Approximate values: calculated results with some random noise added.

Approximate r²SCAN minimum energy found with respect to the nearest pair for charge 0 and defect–defect distance 4.52 Å for a pair made of a substitutional As dopant and a substitutional Ga dopant in c-Si: about 0.5 eV.
What does approximate r²SCAN give for the minimum energy found with respect to the nearest pair for charge +3 and defect–defect distance 3.61 Å of a pair made of substitutional O on the C site and substitutional P on the Si site in 3C-SiC (F-43m)? -0.6 eV.
Based on approximate r²SCAN, the minimum energy found with respect to the nearest pair for charge -1 and defect–defect distance 3.98 Å for a pair made of substitutional Se on the S site and substitutional Ta on the Mo site in 2H-MoS2 (P6_3/mmc) is estimated at -0.3 eV.
With approximate r²SCAN, the minimum energy found with respect to the nearest pair for charge +3 and defect–defect distance 3.74 Å for a pair made of substitutional In on the Ga site and a N vacancy in wurtzite GaN is about 0.05 eV.
Method: approximate r²SCAN; property: minimum energy found with respect to the nearest pair for charge -1 and defect–defect distance 4.52 Å; structure: a pair made of substitutional C on the O site and substitutional Nb on the Zr site in monoclinic ZrO2 (P2_1/c); value: 0.84 eV.
What does approximate r²SCAN give for the minimum energy found with respect to the nearest pair for charge +1 and defect–defect distance 3.35 Å of F on O's site next to Si on Ge's site in rutile GeO2 (P42/mnm)? about -0.12 eV.
The table lists the approximate r²SCAN minimum energy found with respect to the nearest pair for charge +2 and defect–defect distance 5.91 Å for a pair made of substitutional Si on the In site and substitutional Sn on the In site in zinc-blende InP as -0.05 eV.
Estimated minimum energy found with respect to the nearest pair for charge +2 and defect–defect distance 4.47 Å for Al on Y's site next to a vacancy of O in cubic Y2O3 (Ia-3) (approximate r²SCAN): about 1.32 eV.
